Approximate values from a learned model (not first-principles results):

Calculations on the Li(110)/spinel-structured ZnAl2O4(001) interface with ML-r2SCAN+rVV10 (remark: this method failed a lab check) yield a work of separation of 1.35 J/m².

With ML-r2SCAN, we obtain for Na4Sc6Co5C2N3 (P4mm) an energy of formation of -0.58 eV per atom.